Sr₃Pd₄Sn₄ in Immm by ML-DFT (r2SCAN) => plasma frequency 3.88 eV
La3FePt3 in Imm2 by ML-DFT (r2SCAN) => plasma frequency 2.35 eV
Ni₄Pt₉ in C2/m by ML-DFT (r2SCAN) => plasma frequency 4.47 eV
ScCu5Au6 in Cmmm by ML-DFT (r2SCAN) => plasma frequency 5.50 eV
TiInTe2 in Pmma by ML-DFT (r2SCAN) => plasma frequency 2.30 eV
BaRh₂As₂ in I4/mmm by ML-DFT (r2SCAN) => plasma frequency 4.00 eV
La₅Al₃Zn₇Sn in P4̄2₁m by ML-DFT (r2SCAN) => plasma frequency 2.37 eV
Zr₃NbRu₄ in I4̄m2 by ML-DFT (r2SCAN) => plasma frequency 4.23 eV
Mg₂Pt₃Ge in P6/mmm by ML-DFT (r2SCAN) => plasma frequency 5.26 eV
TiAg₁₅ in P4/mmm by ML-DFT (r2SCAN) => plasma frequency 4.69 eV
Nb₂Al₂PtRh₃ in I4/mmm by ML-DFT (r2SCAN) => plasma frequency 4.41 eV
Te₆MoZn in I4/mmm by ML-DFT (r2SCAN) => plasma frequency 2.97 eV
LaPd₄CuAl₂ in R3̄m by ML-DFT (r2SCAN) => plasma frequency 4.82 eV
CdTa₄S₈ in C2/m by ML-DFT (r2SCAN) => plasma frequency 2.45 eV
La₂CoZn₃ in Cm by ML-DFT (r2SCAN) => plasma frequency 2.32 eV
Hf₃MoCu₂ in Cmmm by ML-DFT (r2SCAN) => plasma frequency 3.66 eV